Estimated by a model fitted to DFT

{"compound": "monoclinic hafnium dioxide", "space_group": "P21/c", "system": "Mn atom occupying a Hf lattice site complexed with interstitial F (Mn_Hf–F_i)", "method": "surrogate DFT-HSE06", "binding energy ((Mn_Hf–F_i)^4- from Mn_Hf^3- + F_i^-, positive = bound) [eV]": -0.25}
{"compound": "α-quartz silicon dioxide", "space_group": "P3221", "system": "vacant O site complexed with interstitial Cu (Va_O–Cu_i)", "method": "ML-predicted DFT-HSE06", "binding energy ((Va_O–Cu_i)^0 from Va_O^0 + Cu_i^0, positive = bound) [eV]": 1.78}
{"compound": "theta-Al2O3", "space_group": "C2/m", "system": "La on Al's site next to interstitial Co", "method": "estimated DFT-HSE06", "binding energy (neutral defects, positive = bound) [eV]": 0.4}
{"compound": "wurtzite AlN", "space_group": "P63mc", "system": "Hf on Al's site next to Sb on Al's site", "method": "estimated DFT-HSE06", "binding energy (E_F = E_v + E_g/2, positive = bound) [eV]": -1.04}
{"compound": "romarchite (stannous oxide)", "system": "Fe atom occupying a Sn lattice site complexed with a Sc atom occupying a Sn lattice site (Fe_Sn–Sc_Sn)", "method": "ML-predicted DFT-HSE06", "binding energy ((Fe_Sn–Sc_Sn)^0 from Fe_Sn^+ + Sc_Sn^-, positive = bound) [eV]": 0.37}
{"compound": "diamond-cubic germanium", "space_group": "Fd-3m", "system": "C at a substitutional site complexed with Te at a substitutional site (C_Ge–Te_Ge)", "method": "surrogate DFT-HSE06", "binding energy (E_F = E_v + E_g/2, positive = bound) [eV]": -0.21}
{"compound": "disilicon dinitride oxide", "space_group": "Cmc21", "system": "Ti_i diffusion, orthorhombic, q = +1", "method": "ML-estimated DFT-r2SCAN", "migration barrier [eV]": 0.82}
{"compound": "zirconium mononitride", "space_group": "Fm-3m", "system": "Zr-vacancy-assisted migration of Zr-site Cd, rock-salt", "method": "surrogate DFT-r2SCAN", "migration barrier [eV]": 3.48}
{"compound": "monoclinic zirconium oxide", "system": "W atom occupying a Zr lattice site complexed with a Zn atom occupying a Zr lattice site (W_Zr–Zn_Zr)", "method": "estimated DFT-HSE06", "remark": "shallow levels aren't counted", "(-/2-) level relative to the valence band maximum [eV]": 3.99}
{"compound": "antiferrodistortive strontium titanium oxide", "system": "interstitial H complexed with interstitial vanadium", "method": "ML-DFT-HSE06", "remark": "shallow levels aren't counted", "(3+/2+) level relative to the valence band maximum [eV]": 2.56}
{"compound": "zinc(II) oxide", "space_group": "P63mc", "system": "N_i diffusion, wurtzite, q = -3", "method": "ML-estimated DFT-r2SCAN", "migration barrier [eV]": 1.65}
{"compound": "zircon (ZrSiO4)", "system": "Ga atom occupying a Si lattice site complexed with an Y atom occupying a Zr lattice site (Ga_Si–Y_Zr)", "method": "ML-estimated DFT-HSE06", "remark": "shallow levels aren't counted", "(0/-) level relative to the valence band maximum [eV]": 0.59}
{"compound": "boron nitride", "space_group": "F-43m", "system": "Cl atom occupying a N lattice site complexed with a Hf atom occupying a B lattice site (Cl_N–Hf_B)", "method": "surrogate DFT-HSE06", "remark": "shallow levels aren't counted", "(3+/+) level relative to the valence band maximum [eV]": 3.01}
{"compound": "diamond cubic elemental silicon", "system": "interstitial Co complexed with interstitial Fe (Co_i–Fe_i)", "method": "ML-DFT-HSE06", "binding energy ((Co_i–Fe_i)^+ from Co_i^+ + Fe_i^0, positive = bound) [eV]": 0.28}
{"compound": "zinc telluride", "space_group": "F-43m", "system": "Ta_i diffusion, zinc-blende, q = +1", "method": "estimated DFT-r2SCAN", "migration barrier [eV]": 1.36}
{"compound": "indium gallium zinc oxide", "space_group": "P2/m", "system": "Mg atom occupying an In lattice site complexed with interstitial H (Mg_In–H_i), modeled as an ordered alloy", "method": "ML-estimated DFT-HSE06", "remark": "shallow levels aren't counted", "(+/0) level relative to the valence band maximum [eV]": 0.04}
{"compound": "bixbyite In2O3", "space_group": "Ia-3", "system": "C on In's site next to Se on O's site", "method": "ML-DFT-HSE06", "binding energy (neutral defects, positive = bound) [eV]": 1.54}
{"compound": "hexagonal lanthanum(III) oxide", "system": "C atom occupying a La lattice site complexed with a Sr atom occupying a La lattice site (C_La–Sr_La)", "method": "ML-estimated DFT-HSE06", "binding energy ((C_La–Sr_La)^3+ from C_La^3+ + Sr_La^0, positive = bound) [eV]": 0.91}
{"compound": "tetragonal rutile stannic oxide", "system": "Be atom occupying a Sn lattice site complexed with a Si atom occupying a Sn lattice site (Be_Sn–Si_Sn)", "method": "estimated DFT-HSE06", "remark": "shallow levels aren't counted", "(0/-) level relative to the valence band maximum [eV]": 1.32}
{"compound": "yttrium aluminum garnet", "space_group": "Ia-3d", "system": "Se_i diffusion, garnet, q = +2", "method": "surrogate DFT-HSE06", "migration barrier [eV]": 1.34}
{"compound": "beta-trisilicon tetranitride", "system": "Sn atom occupying a Si lattice site complexed with an Y atom occupying a Si lattice site (Sn_Si–Y_Si)", "method": "ML-estimated DFT-HSE06", "remark": "shallow levels aren't counted", "(0/-) level relative to the valence band maximum [eV]": 1.01}
{"compound": "zincblende gallium(III) arsenide", "system": "Hf atom occupying a Ga lattice site complexed with a Re atom occupying a Ga lattice site (Hf_Ga–Re_Ga)", "method": "ML-estimated DFT-HSE06", "remark": "shallow levels aren't counted", "(2+/+) level relative to the valence band maximum [eV]": 0.34}
{"compound": "β-gallia", "space_group": "C2/m", "system": "F atom occupying an O lattice site complexed with a Mo atom occupying a Ga lattice site (F_O–Mo_Ga)", "method": "estimated DFT-HSE06", "remark": "shallow levels aren't counted", "(2+/+) level relative to the valence band maximum [eV]": 2.58}
{"compound": "3C-SiC", "space_group": "F-43m", "system": "P on Si's site next to Te on C's site", "method": "ML-estimated DFT-HSE06", "binding energy ((P_Si–Te_C)^2+ from P_Si^+ + Te_C^2+ + e⁻, positive = bound) [eV]": -0.63}